# Machine-learning estimates for real and hypothetical materials

R-3m Sb2Te3(0001)/R-3m NaFeO2(0001) stack, coincidence cell 2
functional: ML-r2SCAN+rVV10 with HSE06 band edges
VBO (Sb2Te3 − NaFeO2): 0.47 eV

Be3Se2S (No. 36)
functional: ML-r2SCAN+rVV10
electron effective mass m*: 0.42 mₑ

Ca0.5As0.5O1.5N0.17 on Ge
functional: ML-r2SCAN with hybrid band edges
remark: a learned potential made the glass; this method failed a lab check
conduction-edge offset (barrier for electrons): 2.11 eV

a-Sb18Ge25Te57
functional: ML-r2SCAN+D3
remark: a learned potential made the glass
predicted E_g excluding tail states: 0.94 eV

YNi3/3C-SiC(110) Schottky contact
functional: ML-r2SCAN with HSE06 band edges
remark: this method failed a lab check
n-type Schottky barrier height: 0.61 eV

barium monotelluride (No. 225), (110)-oriented surface, from the bulk band edges
functional: ML-r2SCAN+rVV10
ionisation energy: 4.60 eV

spinel trihafnium tetranitride
functional: ML-DFT-r2SCAN
ε_∞: 8.1

Li3AlBiHO5 (Cmce), Zn on H's site
functional: ML-r2SCAN with HSE06 band edges
remark: further charges may be stable
trap level E_t − E_v (0/−): 2.45 eV

KPoTeIrO8 (P21), (111) surface, from the bulk band edges
functional: ML-DFT-r2SCAN
ionisation energy: 5.77 eV

Ba6P2WO7 (No. 1), (-221)-oriented surface, from the bulk band edges
functional: ML-DFT-r2SCAN
ionisation energy: 2.11 eV

Ca4Nb2Ga3 (No. 166)
functional: ML-DFT-r2SCAN
enthalpy of formation: -0.24 eV atom⁻¹

AgInP2Se6 (No. 163), I-on-Se substitution (ISe), under the most favorable growth conditions for the defect
functional: ML-r2SCAN+rVV10 with HSE06 band edges
remark: further charges may be stable
formation energy with the Fermi level at midgap: 1.65 eV

ZrNi2Si2 on ZnO(0001)
functional: ML-r2SCAN with HSE06 band edges
remark: this method failed a lab check
n-type Schottky barrier height: -0.96 eV

Fe5GaGe2 (No. 139), (103)-oriented surface
functional: ML-DFT-r2SCAN
workfunction: 4.38 eV

La9Y2Fe3OsPt12 (No. 8)
functional: ML-DFT-r2SCAN
remark: without LO-TO splitting
top zone-centre optical mode: 200 cm^-1

P2_1 HfZrO4(10-2) [ferroelectric hafnia (210)]/P6_3/mmc WS2(0001) interface
functional: ML-r2SCAN+rVV10
remark: this method failed a lab check
work of separation: 0.45 J m-2

NaNb0.5Ta0.5O3/SrZrO3, strained to K0.5Ag0.5TaO3 (001)
functional: an ML model of a dielectric-dependent hybrid with spin–orbit coupling
remark: this method failed a lab check
CBO (SrZrO3 − NaTa0.5Nb0.5O3): 1.89 eV

Sc2FeTa3 (Cmcm), (010) surface
functional: ML-DFT-r2SCAN
workfunction: 3.32 eV

a-Sb16As20Ge12Te52
functional: ML-DFT-r2SCAN
remark: a learned potential made the glass
total dielectric constant (electronic + ionic): 30.0

InGaAsPS8 (No. 82), Sn-on-As substitution (SnAs)
functional: ML-r2SCAN+rVV10 with HSE06 band edges
remark: further charges may be stable
trap level E_t − E_v (0/−): 1.29 eV

a-Ga21Te65S14
functional: ML-DFT-r2SCAN
remark: a learned potential made the glass
total dielectric constant (electronic + ionic): 26.1

Mn3In3Se4S8 (No. 61), for T = 300 K
functional: ML-DFT-r2SCAN
isotopically pure lattice thermal conductivity: 1.45 W m-1 K-1

Ba3WN4 (No. 61)
functional: ML-DFT-r2SCAN
shear modulus: 21.3 GPa

Sc3Au5 (No. 65)
functional: ML-DFT-r2SCAN
enthalpy of formation: -0.80 eV atom⁻¹